compound & symmetry & case & method & remark & result \\
\hline
As1 Cs1 Si1 Te1 & No. 4 & - & ML-r²SCAN+rVV10 & without LO-TO splitting & highest optical phonon frequency at Γ 439 cm⁻¹ \\
Cu1 Rb1 S2 Sc1 Se2 Tl1 & No. 1 & - & ML-r²SCAN+rVV10 & - & m_h 1.66 mₑ \\
H15C10N2O6 & P-4m2 & - & ML-HSE06 & - & static k value 4.07 \\
GaS (gallium monosulfide) & No. 166 & hydrogen interstitial (H_i), growth conditions giving the lowest defect formation energy & ML-r²SCAN+rVV10 with HSE06 band edges & further charges may be stable & defect formation enthalpy with the Fermi energy at midgap 1.92 eV \\
Li1 Mg1 N8 Sc5 V2 & No. 10 & - & ML-r2SCAN & - & modulus of rigidity 157 GPa \\
Gd1 O11 Sr1 V4 & No. 12 & - & ML-r²SCAN+U & - & modulus of rigidity 36.8 GPa \\
N1 S1 Sc4 & No. 12 & - & ML-r2SCAN & - & predicted electronic band gap 0.00 eV \\
I6 Na2 O18 Pt1 & No. 143 & platinum vacancy (V_Pt) & ML-r²SCAN with HSE06 band edges & further charges may be stable & (0/-) defect level above the top of the valence band 1.50 eV \\
GdSi on GaN(000-1) & - & - & ML-r2SCAN & - & energy per unit interface area 0.41 J/m2 \\
Co1 Re2 Si1 & No. 225 & - & ML-r2SCAN & - & predicted electronic band gap 0.00 eV \\
amorphous MgOxNy (N/(N+O) = 0.34) & - & - & ML-r²SCAN with HSE06's shift & a learned potential made the glass; this method failed a lab check & predicted optical band gap (Tauc) 2.60 eV \\
CdInSbS & R3m & - & ML-HSE06 & - & predicted electronic band gap 0.31 eV \\
junction between KNb0.25Ta0.75O3 and NaSbO3 on YAlO3(001) & - & - & an ML model of a dielectric-dependent hybrid with spin–orbit coupling & this method failed a lab check & CBM of NaSbO3 relative to KTa0.75Nb0.25O3 -0.44 eV \\
Ti (titanium) & No. 194 & Mo in dilute solid solution & ML-r2SCAN & - & solution enthalpy referenced to the pure solute element 0.59 eV \\
Au(001)/Ta2C(0001) interface & - & - & ML-r²SCAN+rVV10 & this method failed a lab check & interface separation energy 4.32 J/m2 \\
ScGa on ZnO(10-10) & - & - & ML-r²SCAN with HSE06 band edges & this method failed a lab check & barrier height Φ_Bn -0.38 eV \\
Cs1 Ga1 Mn1 Se3 & No. 122 & (110)-oriented surface & ML-r2SCAN & - & surface energy γ 0.35 J/m2 \\
Al2 Ca3 P4 & No. 15 & nickel on the aluminum site (Ni_Al) & ML-r²SCAN with HSE06 band edges & further charges may be stable & (+/0) defect level above the top of the valence band 0.21 eV \\
Ac1 Cu4 Ir8 Mg5 & No. 166 & (10-14)-oriented surface & ML-r²SCAN+rVV10 & - & electron work function 3.96 eV \\
Mn2 Pd3 Sb1 & No. 164 & (0001)-oriented surface & ML-r2SCAN & - & surface energy γ 1.08 J/m2 \\
cubic RbCl(100) contacted by TaN(10-11) [P-62m] & - & - & ML-r²SCAN+rVV10 with HSE06 band edges & this method failed a lab check & barrier height Φ_Bn 1.50 eV \\
B3 Sc2 Ta2 & No. 174 & - & ML-r2SCAN & - & electrical resistivity at 300 K 47 μΩ-cm \\
junction between AgNbO3 and Na0.5K0.5NbO3 on SrSnO3(001) & - & - & an ML model of a dielectric-dependent hybrid with spin–orbit coupling & this method failed a lab check & CBM of K0.5Na0.5NbO3 relative to AgNbO3 0.09 eV \\
amorphous Sb12Se3Te85 & - & - & ML-HSE06 & a learned potential made the glass & predicted energy gap excluding band tails 1.07 eV \\
amorphous B21Ti74Zr5 & - & - & ML-r2SCAN & a learned potential made the glass & mass density (ρ) 4.66 g/cm³ \\
Fe2Nb3O10 & P21/m & (120) surface & ML-r²SCAN+U & - & surface energy γ 0.81 J/m2 \\
amorphous As0.25S0.75 & - & - & ML-r²SCAN+D3 & a learned potential made the glass & energy of formation 0.00 eV per atom \\
MgZn2Ge3As6 & Pna21 & (010) surface & ML-r2SCAN & - & ionisation energy 5.13 eV \\
Au1 Mn1 Tl1 & No. 123 & - & ML-r2SCAN & - & plasma frequency 5.57 eV \\
K1 Na3 O7 V2 & No. 164 & - & ML-r2SCAN & without LO-TO splitting & highest optical phonon frequency at Γ 959 cm⁻¹ \\
Cr1 Ga1 Mo2 O8 & No. 71 & - & ML-r²SCAN+U & - & m_h 2.90 mₑ \\